Estimates, from a fitted model

Columns: ML-estimated forbidden gap [electron volts]; ML-estimated Debye temperature Θ_D [K]; ML-estimated average atomic volume [Å³]; ML-estimated point of fusion [K]
In3CuP2Se2 is 0.95 252 24.8 1229
manganese praseodymium oxide MnPr2O4 (Fd-3m) is 2.79 386 14.32 1998
Ca3Se2I2 is 3.99 209 32.2 1465
SrNb2Al2O9 is 4.12 462 13.52 1784
BiRb4P3S7 is 2.03 166 28.8 888
copper silver bromide Cu0.98Ag0.02Br is 2.99 162 23.6 754
Sr2Nd6LuPO15 is 5.17 394 15.03 2289
CuAlP2O6 is 3.70 532 11.22 1184
In0.9Sc0.1H6C2OBr3 is 3.00 160 16.37 419
potassium rubidium platinum bromide K1.97Rb0.03PtBr6 is 1.82 131 30.6 771
RbEuTa1.95Sb0.05O7 is 3.08 351 14.54 1881
Mn6Ti9H27N7 is 1.74 563 8.03 1037
neodymium iron iridium oxide Nd2FeIrO6 is 1.19 370 12.06 1960
Ba6Al2Se11Sn is 2.17 194 30.2 1503
manganese aluminum indium oxide MnAlInO4 is 3.13 518 11.45 2018
potassium praseodymium copper selenide KPr2CuSe4 is 1.56 217 27.1 1411
Sr3F3BiTe3 (C2/m) is 1.10 215 25.9 1334
KHoP4S12 is 2.86 214 24.7 915
sodium thallium indium telluride Na0.25Tl0.75InTe2 is 0.92 138 32.2 947
AgBi(AsS3)2 is 1.41 205 22.5 825
BaLaPO is 1.48 253 25.6 1946
Y0.97Ho0.03Ag1.75Sb5.75Se11 is 0.85 184 26.3 932
LiAlP1.96Sb0.04S6 (C2/c) is 3.18 271 21.0 871
Sr2NiSi2O7 is 4.99 491 13.62 1960